Surrogate-model predictions

ML-hybrid DFT (HSE06) gives O on C's site next to interstitial Be in 4H-SiC in P63mc a complex binding energy ((O<sub>C</sub>–Be<sub>i</sub>)<sup>•</sup> from O<sub>C</sub><sup>•</sup> + Be<sub>i</sub><sup>×</sup>, > 0 is attractive) of 1.21 eV. ML-estimated hybrid DFT (HSE06) predicts that the complex formed by a carbon interstitial defect and substitutional sulfur on the phosphorus site in cubic InP in F-43m, no. 216 has a complex binding energy ((S<sub>P</sub>–C<sub>i</sub>)<sup>•</sup> from S<sub>P</sub><sup>•</sup> + C<sub>i</sub><sup>×</sup>, > 0 is attractive) of 0.27 eV. ML-hybrid DFT (HSE06) gives the complex formed by a fluorine interstitial defect and substitutional gallium on the aluminum site in rhombohedral AlLaO<sub>3</sub> a complex binding energy (neutral defects, > 0 is attractive) of 0.13 eV. ML-predicted hybrid DFT (HSE06) gives the complex formed by a fluorine interstitial defect and substitutional aluminum on the zinc site in zinc-blende ZnS a complex binding energy ((Al<sub>Zn</sub>–F<sub>i</sub>)<sup>×</sup> from Al<sub>Zn</sub><sup>•</sup> + F<sub>i</sub>′, > 0 is attractive) of 0.74 eV. ML-predicted hybrid DFT (HSE06) gives the complex formed by substitutional nitrogen on the oxygen site and substitutional indium on the zirconium site in baddeleyite (ZrO<sub>2</sub>) a complex binding energy ((In<sub>Zr</sub>–N<sub>O</sub>)<sup>•</sup> from In<sub>Zr</sub>′ + N<sub>O</sub><sup>••</sup>, > 0 is attractive) of 0.83 eV. ML-estimated hybrid DFT (HSE06) gives the complex formed by a lithium interstitial defect and substitutional beryllium on the aluminum site in zinc-blende AlAs in F-43m, no. 216 a complex binding energy ((Be<sub>Al</sub>–Li<sub>i</sub>)<sup>×</sup> from Be<sub>Al</sub>′ + Li<sub>i</sub><sup>•</sup>, > 0 is attractive) of 0.52 eV. ML-predicted hybrid DFT (HSE06) gives the complex formed by substitutional silicon on the aluminum site and substitutional phosphorus on the nitrogen site in wurtzite AlN a complex binding energy (neutral defects, > 0 is attractive) of 0.43 eV. ML-estimated hybrid DFT (HSE06) predicts that the complex formed by substitutional oxygen on the tellurium site and substitutional carbon on the tellurium site in zinc-blende CdTe has a complex binding energy ((C<sub>Te</sub>–O<sub>Te</sub>)<sup>••</sup> from C<sub>Te</sub><sup>••</sup> + O<sub>Te</sub><sup>×</sup>, > 0 is attractive) of 0.35 eV.